# Properties predicted by machine learning for possibly hypothetical materials (not simulated directly)

When substitutional Mg on the Ga site (Mg_Ga) in Ag₂GaAlS₄ (I4̄) (at the defect's most favorable μ limit) is calculated with ML-r²SCAN with HSE06 band edges (remark: further charges may be stable), the E_form (EF at midgap) is 0.11 eV.
We ran an ML model of the study of a defect (r²SCAN+rVV10, against HSE06's band edges) on the Se vacancy (V_Se) in NaSr₃GaAs₂SeO (Cc) (remark: further charges may be stable) and found that its defect formation energy E_f (EF at midgap, most favorable chemical potentials) is 1.45 eV.
We ran ML-r²SCAN+rVV10 with HSE06 band edges on antisite S on the La sublattice (S_La) in NaLaSiS₄ (P2₁) (at the defect's most favorable μ limit) (remark: further charges may be stable) and found that its E_form (EF at midgap) is 1.30 eV.
When a H interstitial (Hᵢ) in ErMoO₄F (P2₁/c) (at the defect's most favorable μ limit) is calculated with ML-r²SCAN with HSE06 band edges (remark: further charges may be stable), the E_form (EF at midgap) is 0.15 eV.
We ran ML-r²SCAN with HSE06 band edges on substitutional vanadium on the Ge site in Ge(SO₃)₂ (P2₁/c) (at the defect's most favorable μ limit) (remark: further charges may be stable) and found that its E_form (EF at midgap) is 0.71 eV.
We ran ML-r²SCAN with HSE06 band edges on O on Sb's site in TmPtSb (F-43m) (in the growth that favours it most) (remark: further charges may be stable) and found that its E_form (EF at midgap) is 4.31 eV.
When a N interstitial (Nᵢ) in CuGaGe₂P₄ (Pc) is calculated with an ML model of the study of a defect (r²SCAN+rVV10, against HSE06's band edges) (remark: further charges may be stable), the defect formation energy E_f (EF at midgap, most favorable chemical potentials) is 3.28 eV.
We ran ML-r²SCAN with HSE06 band edges on substitutional Nb on the Sn site (Nb_Sn) in Sr₂CaSnSe₄ (P2/m) (at the defect's most favorable μ limit) (remark: further charges may be stable) and found that its E_form (EF at midgap) is 1.12 eV.
When substitutional C on the As site (C_As) in PtSi₃As₂ (P1) (at the defect's most favorable μ limit) is calculated with ML-r²SCAN with HSE06 band edges (remark: further charges may be stable), the E_form (EF at midgap) is 2.09 eV.
When substitutional Zr on the Sc site (Zr_Sc) in ScInSe₂ (R3̄m) is calculated with an ML model of the study of a defect (r²SCAN+rVV10, against HSE06's band edges) (remark: further charges may be stable), the defect formation energy E_f (EF at midgap, most favorable chemical potentials) is 0.45 eV.
We ran ML-r²SCAN with HSE06 band edges on Ni on Mo's site in K5Na3Mo4O16 (P1) (in the growth that favours it most) (remark: further charges may be stable) and found that its E_form (EF at midgap) is 3.27 eV.
When interstitial N in Ca7SiN6 (Pbcn) (in the growth that favours it most) is calculated with ML-r²SCAN with HSE06 band edges (remark: further charges may be stable), the E_form (EF at midgap) is 1.78 eV.
We ran an ML model of the study of a defect (r²SCAN+rVV10, against HSE06's band edges, with one trapped carrier's self-interaction removed) on substitutional Sn on the Sb site (Sn_Sb) in Zn₅Sb₂O₂ (Ima2) (remark: further charges may be stable) and found that its defect formation energy E_f (EF at midgap, most favorable chemical potentials) is 0.61 eV.
We ran ML-r²SCAN with HSE06 band edges on Sn on Ge's site in Cu2CdGeSe4 (I-42m) (in the growth that favours it most) (remark: further charges may be stable) and found that its E_form (EF at midgap) is 0.30 eV.
We ran ML-r²SCAN+rVV10 with HSE06 band edges on antisite Cu on the In sublattice (Cu_In) in Cu₂In₂TeS₃ (C2) (at the defect's most favorable μ limit) (remark: further charges may be stable) and found that its E_form (EF at midgap) is 0.76 eV.
We ran ML-r²SCAN with HSE06 band edges on a Se self-interstitial (Seᵢ) in Mn₃VSe₄ (Cmm2) (at the defect's most favorable μ limit) (remark: further charges may be stable) and found that its E_form (EF at midgap) is 1.43 eV.